Estimates for ideal, clean interfaces

ML-predicted r2SCAN+rVV10 gives a LiC(101)/SrSi₆N₈(010) junction a W_sep of 0.9 J m⁻².